# Output of a DFT surrogate for known or invented materials

At the ML-r2SCAN with HSE06's shift level, melt-quenched amorphous Si<sub>0.4</sub>Ge<sub>0.27</sub>B<sub>0.23</sub>P<sub>0.1</sub>O<sub>1.94</sub> (remark: a learned potential made the glass; this method failed a lab check) shows an estimated Tauc bandgap E<sub>g</sub> of 6.00 eV. At the ML-r2SCAN with HSE06's shift level, melt-quenched amorphous Al<sub>0.7</sub>Hf<sub>0.27</sub>La<sub>0.03</sub>O<sub>1.63</sub> (remark: a learned potential made the glass; this method failed a lab check) shows an estimated Tauc bandgap E<sub>g</sub> of 5.96 eV. At the ML-r2SCAN with HSE06's shift level, melt-quenched amorphous silicon titanium oxynitride (Ti/(Si+Ti) = 0.31, N/(N+O) = 0.64) (remark: a learned potential made the glass; this method failed a lab check) shows an estimated Tauc bandgap E<sub>g</sub> of 3.33 eV. According to ML-r2SCAN with HSE06's shift, melt-quenched amorphous Al<sub>0.74</sub>Zr<sub>0.26</sub>O<sub>1.63</sub> (remark: a learned potential made the glass; this method failed a lab check) has an estimated Tauc bandgap E<sub>g</sub> of 5.54 eV. At the ML-r2SCAN with HSE06's shift level, amorphous Ta67Al24Zr9 oxide (remark: a learned potential made the glass; this method failed a lab check) shows an estimated Tauc bandgap E<sub>g</sub> of 4.78 eV. At the ML-r2SCAN with HSE06's shift level, melt-quenched amorphous La<sub>0.65</sub>Ba<sub>0.18</sub>Bi<sub>0.17</sub>O<sub>1.41</sub> (remark: a learned potential made the glass; this method failed a lab check) shows an estimated Tauc bandgap E<sub>g</sub> of 3.52 eV. At the ML-r2SCAN with HSE06's shift level, melt-quenched amorphous In<sub>0.13</sub>Zn<sub>0.12</sub>Te<sub>0.45</sub>Se<sub>0.3</sub> (remark: a learned potential made the glass; this method failed a lab check) shows an estimated Tauc bandgap E<sub>g</sub> of 0.83 eV. According to ML-r2SCAN with HSE06's shift, amorphous Ge88La9Al3 oxynitride with 24% N (remark: a learned potential made the glass; this method failed a lab check) has an estimated Tauc bandgap E<sub>g</sub> of 3.84 eV. According to ML-r2SCAN with HSE06's shift, melt-quenched amorphous Ga<sub>0.2</sub>Si<sub>0.38</sub>Te<sub>0.42</sub> (remark: a learned potential made the glass; this method failed a lab check) has an estimated Tauc bandgap E<sub>g</sub> of 0.93 eV. At the ML-r2SCAN with HSE06's shift level, amorphous Sn73Ga11In10Zn6 oxide (remark: a learned potential made the glass; this method failed a lab check) shows an estimated Tauc bandgap E<sub>g</sub> of 2.23 eV. According to ML-r2SCAN with HSE06's shift, melt-quenched amorphous Hf<sub>0.63</sub>Si<sub>0.24</sub>Sr<sub>0.13</sub>O<sub>1.87</sub> (remark: a learned potential made the glass; this method failed a lab check) has an estimated Tauc bandgap E<sub>g</sub> of 5.75 eV. According to ML-r2SCAN with HSE06's shift, melt-quenched amorphous aluminum oxynitride (N/(N+O) = 0.27) (remark: a learned potential made the glass; this method failed a lab check) has an estimated Tauc bandgap E<sub>g</sub> of 4.56 eV.